Machine-learned estimates follow: all values approximate what the named method would give, and none is a calculation or measurement. Some random noise has been added.

This section concerns a Cl–Mn defect pair (Cl_Te–Mn_i) in ZnTe (No. 216), whose binding energy Eb (neutral pair from neutral constituents, positive means attraction) in ML-predicted HSE is 0.3 eV.
The value we adopt for the ML-predicted r²SCAN work of separation (relaxed separated slabs minus the joined interface, per unit area, with the impurity on its preferred side) of Ag(001) bonded to Mo2N(001) with 2.8 atoms of boron per square nanometre in between (remark: not checked against measurements) is 1.21 J/m2.
In the ML-predicted HSE description of a single hafnium interstitial held at the vacancy-centred SbV cluster in α-Ge, the trap binding energy (last interstitial only, all species neutral, positive if trapped) is 2.9 eV.
Q: What is the ML-predicted r²SCAN segregation energy for the silver interstitial in the interfacial region of Nb3Sn/Si(001) (remark: an idealized interface)? A: -2.7 eV.
For a single vanadium interstitial held at a vacancy decorated with three Zn on adjacent substitutional sites in diamond cubic elemental silicon (#227), we find the ML-predicted HSE interstitial trapping energy (energy before capture minus energy after, neutral charge states throughout) to be about 1.8 eV.
Using ML-predicted HSE, we find that the pair binding energy (energy released on pairing) for neutral pair from neutral constituents for a vacancy of O next to Zn on Sc's site in cubic Sc2O3 (Ia-3) is 4.2 eV.
We report the ML-predicted HSE pairing energy for neutral pair from neutral constituents (positive = bound) for a carbon interstitial paired with a carbon interstitial in diamond-cubic germanium as 2.7 eV.
In the ML-predicted HSE description of an extra sulfur atom between lattice sites held at the vacancy-dopant cluster Be4V in diamond cubic silicon (Fd-3m), the trapping energy (energy released when the neutral cluster binds one more neutral interstitial) is 5.8 eV.
Based on ML-predicted r²SCAN, the dopant segregation energy (best interface site relative to the semiconductor interior, negative if the interface is preferred) for zinc at a site normally held by Si at the Si(111) face beneath a layer of IrGa (remark: an idealized interface) is estimated at -1.4 eV.
What does ML-predicted HSE give for the E_bind for neutral defects (energy cost of separating the pair) of an interstitial Al atom adjacent to a Pd dopant on a Ti site in rutile TiO2 (P4_2/mnm, #136)? about 3.5 eV.
Within the ML-predicted HSE approximation, the binding energy E$_b$ (neutral pair from neutral constituents, energy released on pairing) for Ag on Si's site next to Pd on Si's site in zinc-blende SiGe (F-43m, an ordered alloy) takes the value 0.47 eV.
